# Predictions of a model fitted to DFT (not calculations)

With ML-r2SCAN+rVV10, we obtain for a-Zr0.51W0.44Te0.05Ox (remark: a learned potential made the glass) a formation energy per atom of -2.82 eV/atom. With ML-r2SCAN+rVV10, we obtain for a-Si–Sb–Te (29 at.% Si, 10 at.% Sb and 61 at.% Te) (remark: a learned potential made the glass) a formation energy per atom of 0.02 eV/atom. Calculations on a-Al–B–N–H (66 at.% Al, 4 at.% B, 8 at.% N and 22 at.% H, ρ = 2.071 g/cm³) with ML-r2SCAN+rVV10 (remark: a learned potential made the glass) yield a formation energy per atom of -0.10 eV/atom. With ML-r2SCAN+rVV10, we obtain for amorphous Ti48Al29Pb23 oxynitride with 48% N (remark: a learned potential made the glass) a formation energy per atom of -2.14 eV/atom. With ML-r2SCAN+rVV10, we obtain for a-Si-B-Al-O-N (cation ratio Si:B:Al = 74:13:13, N/(N+O) = 0.11) (remark: a learned potential made the glass) a formation energy per atom of -2.68 eV/atom. With ML-r2SCAN+rVV10, we obtain for amorphous Ge13Sb5Se46S36 (remark: a learned potential made the glass) a formation energy per atom of -0.06 eV/atom. With ML-r2SCAN+rVV10, we obtain for a-Hf0.39Si0.26Zr0.26Bi0.09Ox (remark: a learned potential made the glass) a formation energy per atom of -3.31 eV/atom. Calculations on amorphous Si73Al19Fe8 oxynitride with 70% N with ML-r2SCAN+rVV10 (remark: a learned potential made the glass) yield a formation energy per atom of -1.59 eV/atom. Calculations on a-SrSnOx (Sr:Sn = 97:3) with ML-r2SCAN+rVV10 (remark: a learned potential made the glass) yield a formation energy per atom of -2.81 eV/atom. With ML-r2SCAN+rVV10, we obtain for amorphous In43Sn29Ga15Si13 oxide (remark: a learned potential made the glass) a formation energy per atom of -1.97 eV/atom. With ML-r2SCAN+rVV10, we obtain for a-Zr–Sb–Se (67 at.% Zr, 26 at.% Sb and 7 at.% Se) (remark: a learned potential made the glass) a formation energy per atom of -0.65 eV/atom. With ML-r2SCAN+rVV10, we obtain for amorphous Si15Ge13S72 (remark: a learned potential made the glass) a formation energy per atom of -0.39 eV/atom. With ML-r2SCAN+rVV10, we obtain for amorphous Zr42Y33La14Hf11 oxide (remark: a learned potential made the glass) a formation energy per atom of -3.77 eV/atom. With ML-r2SCAN+rVV10, we obtain for amorphous Fe59Ta30Y11 oxide (remark: a learned potential made the glass) a formation energy per atom of -2.68 eV/atom. With ML-r2SCAN+rVV10, we obtain for a-Si-La-Zn-B-O-N (cation ratio Si:La:Zn:B = 69:12:10:9, N/(N+O) = 0.22) (remark: a learned potential made the glass) a formation energy per atom of -2.49 eV/atom. Calculations on La–Al–Sb metallic glass (46 at.% La, 18 at.% Al and 36 at.% Sb) with ML-r2SCAN+rVV10 (remark: a learned potential made the glass) yield a formation energy per atom of -0.84 eV/atom.